These calculated values have been blurred a little, so none is exact

According to approximate HSE06, a single Sr atom replacing La and substitutional Sr on the La site on neighbouring sites in rhombohedral LaAlO3 [R-3c] has a complex binding energy with E_F at mid-gap of -0.07 eV. According to approximate HSE06, boron on the germanium site paired with phosphorus replacing a silicon atom in zinc-blende SiGe (an ordered alloy) (remark: P_Si(+1) can rearrange into a lower defect) has a binding energy (positive if they attract) (B_Ge(-1) + P_Si(+1) → B_Ge–P_Si(0)) of 0.59 eV. According to approximate HSE06, a nearest-neighbor pair of a Ge atom occupying an Al site and a Be_Al substitution in wurtzite AlN [P63mc] has a ε(+1/0) above the valence band maximum of 0.7 eV. According to approximate HSE06, a nearest-neighbor pair of an oxygen vacancy and a vacancy on the oxygen site in hexagonal La2O3 (remark: v_O–v_O(+4) may not be converged) has a location of ε(+4/+3) above the valence band edge of 3.31 eV. According to approximate HSE06, substitutional Al on the Ti sublattice next to Mg replacing a Ti atom in tetragonal SrTiO3 (remark: sensitive to the host's soft mode; the perfect host can distort, which the reference lacks) has a Fermi-level-dependent binding energy at the conduction band's bottom of -0.06 eV. According to approximate HSE06, a tin atom occupying a gallium site paired with a fluorine atom at an interstitial site in wurtzite GaN (remark: F_i can rearrange into a lower defect) has a Fermi-level-dependent binding energy at the conduction band's bottom of 1.21 eV. According to approximate HSE06, the Hf_Ga-V_Ga pair in β-Ga2O3 (remark: the host may rearrange around Hf_Ga–v_Ga(+1); Hf_Ga–v_Ga can rearrange into a lower defect; v_Ga can rearrange into a lower defect) has a binding energy (positive if they attract) (Hf_Ga(+1) + v_Ga(0) → Hf_Ga–v_Ga(+1)) of 0.18 eV. According to approximate HSE06, C in place of one Si atom next to a Mg_Si substitution in 4H-SiC has a transition level below conduction band (-1/-2) of 1.55 eV. At the approximate HSE06 level, a single Al atom replacing Y next to a vacancy on the Y sublattice in bixbyite Y2O3 (remark: the host may rearrange around Al_Y–v_Y(-1)) shows a -1/-3 ionization level above the VBM of 3.01 eV. At the approximate HSE06 level, the 1NN complex of substitutional Zn on the Sn site with In occupying one Sn site in rutile SnO2 [P42/mnm] (remark: the host may rearrange around In_Sn–Zn_Sn(0)) shows a binding energy of the neutral pair of 1.7 eV. At the approximate HSE06 level, the C_P-V_In complex in zinc-blende InP [F-43m] (remark: C_P–v_In(0) can rearrange into a lower defect; C_P–v_In can rearrange into a lower defect; v_In can rearrange into a lower defect) shows a binding energy evaluated at mid-gap of 1.09 eV. According to approximate HSE06, the nearest-neighbour configuration of the V_Hf defect and a single S atom replacing O in monoclinic HfO2 (remark: the host may rearrange around S_O–v_Hf(+4); S_O–v_Hf(0) can rearrange into a lower defect; S_O–v_Hf can rearrange into a lower defect) has a ε(+4/0) referenced to the valence band edge of 1.84 eV. At the approximate HSE06 level, the Li_Zn-V_Zn complex in zinc-blende ZnSe (remark: Li_Zn–v_Zn can rearrange into a lower defect) shows a binding energy (positive if they attract) (Li_Zn(-1) + v_Zn(0) → Li_Zn–v_Zn(-1)) of 0.15 eV. According to approximate HSE06, an Al atom occupying a Si site paired with B on the Si site in zircon-type HfSiO4 (remark: the host may rearrange around Al_Si–B_Si(+1); Al_Si–B_Si can rearrange into a lower defect) has a binding energy (Fermi level at the valence band's top) of -0.12 eV. At the approximate HSE06 level, the Ga_Al-Si_Al pair in alpha-Al2O3 [R-3c] shows a E_B (neutral) of 0.08 eV. According to approximate HSE06, the nearest-neighbour pair of a single P atom replacing Si and a single La atom replacing Zr in zircon (ZrSiO4) has a binding energy (positive if they attract) (La_Zr(-1) + P_Si(-1) → La_Zr–P_Si(-2)) of 0.38 eV. According to approximate HSE06, the P_Si-O_i complex in c-Si has a binding energy, neutral complex from neutral partners of 0.06 eV. According to approximate HSE06, an Al atom occupying a Si site paired with B on the Si site in α-quartz SiO2 has a -1/-2 ionization level above the VBM of 3.7 eV. According to approximate r2SCAN, the He interstitial, q = 0 in YOF (rhombohedral) has a kinetic barrier to long-range diffusion (within the (0 0 1) plane) of 1.33 eV. According to approximate HSE06, an extra, interstitial H atom in zinc-blende CdTe has a transition level above valence band (+1/-1) of 1.46 eV. At the approximate HSE06 level, C on B's site in c-BN shows a ε(+1/-1) referenced to the valence band edge of 5.04 eV. At the approximate HSE06 level, C on Si's site next to C on Si's site in β-Si3N4 shows a binding energy with pair and constituents neutral of -0.03 eV. According to approximate HSE06, O replacing a S atom paired with the W vacancy in tungstenite (WS2) [P63/mmc] has a neutral-state association energy of 0.73 eV. According to approximate HSE06, Si on the Zr site beside a C atom occupying an O site in monoclinic ZrO2 [P21/c] has a binding energy (positive if they attract) (C_O(-2) + Si_Zr(0) → C_O–Si_Zr(-2)) of 0.69 eV.